Estimates, from a fitted model

compound | ML-estimated energy gap [electronvolts]
Ge0.2Pb0.8Se0.9S0.1 = 0.54
ZnYTeO = 2.1
WS0.1Se1.9 = 1.6
V0.04Nb0.96O2 = 0.59
Sn0.2475Si0.7425In0.02Ga0.02Te = 0.9
Se0.96Te0.04S = 2.1
CdGeBN3 = 3.1
CdSr2S5 = 2.5
K0.6Cs0.4EuS2O8 = 2.8
Hf0.1Ti0.9Se2 = 0.08
Ta2Cs3SbO11 = 3.9
Cu3NbS3.5Se0.5 = 2.5
Mn2S0.83O0.17Se = 2.5
Cs2SnICl5 = 3.1
GeBi4Te5.95S1.05 = 0.28
Sm7Te10 = 0.72